# Neural-network predictions for real and hypothetical materials (not first-principles results)

In0.0625Al0.9375As/In0.8125Al0.1875As0.5P0.5 on InP(001); ML-HSE06 + SOC (remark: this method failed a lab check); electron barrier from In0.0625Al0.9375As into In0.8125Al0.1875As0.5P0.5 -0.36 eV